# Estimates from a network trained on simulations for real and hypothetical materials

* HfO₂ with an Ir₃Al overlayer: ML-DFT-r2SCAN (remark: a learned potential made the glass; this method failed a lab check) metal gate effective work function 4.41 eV